Machine-learning estimates, not calculations

Q: What does estimated r2SCAN+rVV10 give for I41/amd YSi2(103) on P63/mmc Pm(0001)?
A: The ideal work of separation (W_sep) is 2.31 J/m2.

Q: What does estimated r2SCAN+rVV10 give for Fm-3m VN(100) on Pnma YCuS2(100) (remark: this method failed a lab check: work of separation)?
A: The ideal work of separation (W_sep) is 0.49 J/m2.

Q: What does estimated r2SCAN+rVV10 give for Cmcm ScSi (010) on R-3m RbHoS2 (10-11) (remark: this method failed a lab check: work of separation)?
A: The ideal work of separation (W_sep) is 0.79 J/m2.

Task: estimate the estimated r2SCAN+rVV10 result for R-3m Pt2Te3(0001) on Fd-3m HfW2(111).
Answer: ideal work of separation (W_sep) 2.5 J/m2

Q: What does estimated r2SCAN+rVV10 give for Cmce Ga(111) on R-3m Sb2Te2Se(0001) (remark: this method failed a lab check: work of separation)?
A: The ideal work of separation (W_sep) is 0.5 J/m2.

Task: estimate the estimated r2SCAN+rVV10 result for Immm Nb3B4 (001) on P6_322 Ni3N (10-11).
Answer: ideal work of separation (W_sep) 5.11 J/m2

Task: estimate the estimated r2SCAN+rVV10 result for I4/mcm CoSn2 (110) on Pnma Ca2Si (001) (remark: this method failed a lab check: work of separation).
Answer: ideal work of separation (W_sep) 1.51 J/m2

Task: estimate the estimated r2SCAN+rVV10 result for Pm-3m ZrRh3(100) on I-4 Ni3P(100).
Answer: ideal work of separation (W_sep) 4.04 J/m2